Source of all values: a machine-learned model estimating the named method's output, not calculations or measurements. Some random noise has been added.

In the estimated r2SCAN description of an interface holding Al at a dose of 9.3e14 cm^-2 between Ir(111) and B-ended VB2(0001) (aluminium diboride structure) (remark: not checked against measurements), the impurity-modified work of separation is 3.0 J/m².
For a layer of Pd(111) on a substrate of Nb2O5(111) (B-type pentoxide structure) with F at a coverage of 3/4 ML sandwiched between them (remark: not checked against measurements), we find the estimated r2SCAN relaxed separation energy per unit area to be 0.77 J/m2.
System: bixbyite Sc2O3 with Li occupying one Sc site sitting right next to Ta occupying one Sc site; functional: estimated HSE06; neutral complex binding energy: about 5.60 eV.
Estimated HSE06 | a complex of one vacancy and one Al on adjoining lattice sites in Si after capturing the Nb_i defect | trapping energy (energy released when the neutral cluster binds one more neutral interstitial) | 2.0 eV
Evaluating the pair dissociation energy (energy needed to split the neutral pair into isolated neutral defects) for an interstitial Ta atom and one Ag atom in place of a host Si atom side by side in SiGe (F-43m) with estimated HSE06 gives 1.9 eV.
The estimated HSE06 result for the defect-pair binding energy of Se occupying one S site and Mo at an interstitial site side by side in ZnS (remark: all defects neutral) is 0.9 eV.
The estimated HSE06 prediction for the pair binding energy (energy of the isolated neutral defects minus that of the neutral pair) of CdTe with the Sb-on-Te substitution sitting right next to Sn at a site normally held by Cd is about 1.7 eV.
Entry for the interface between Sr(001) and ZrC(001) (rock salt structure) containing S at a coverage of 2.38 ML (remark: this method has passed no lab check, and failed one on pairs that react): estimated r2SCAN+rVV10 relaxed work of separation (impurity left on the energetically preferred surface) = about 0.6 J/m².
If you need the interface segregation energy for interstitial Sc at an interface site in the ZrOs (relaxed from COD 1523503)/Si(001) stack (remark: an idealized interface), estimated r2SCAN gives about -2.3 eV.
For CuPd(110) in contact with rutile-type IrO2(100) across an interface containing a sheet density of 1.2e15 H atoms per cm² (remark: not checked against measurements), we find the estimated r2SCAN relaxed interfacial work of separation to be about 1.30 J/m2.
Property: pair binding energy; system: a complex of Sn substituting for Si and the Cu interstitial at nearest-neighbour separation in Si (remark: all defects neutral); estimated HSE06 value: -0.09 eV.
Based on estimated HSE06, the total binding energy (fully separated minus clustered, neutral charge states throughout) for a dopant-vacancy complex of composition SSeV in silicon is estimated at 5.41 eV.
The estimated HSE06 binding energy (separated minus paired, all defects neutral) for P at a site normally held by W and the C_Se substitutional defect side by side in WSe2 (P63/mmc) is about 1.0 eV.
Our estimated HSE06 estimate of the defect binding energy (pair and separate parts all uncharged, positive means bound) for the Al monovacancy next to an extra Ru atom between lattice sites in AlN is 9.39 eV.
Turning to one Sc atom in an interstitial position and Pd occupying one Zn site side by side in zinc-blende ZnTe, the estimated HSE06 neutral-state binding energy amounts to 1.80 eV.
According to estimated HSE06, the interstitial trapping energy (energy before capture minus energy after, neutral charge states throughout) for Cr at an interstitial site attached to a single AsV defect in germanium equals 3.2 eV.
The value we adopt for the estimated HSE06 defect binding energy (pair and separate parts all uncharged, positive means bound) of a defect pair in GaAs (F-43m) with a single Pt interstitial next to Sb at a site normally held by Ga is 0.79 eV.
Our estimated HSE06 estimate of the interstitial binding energy (relative to the existing neutral cluster and a distant neutral interstitial, positive if bound) for the vanadium interstitial bound to a vacancy with two N on neighbouring lattice sites in Si is 2.4 eV.
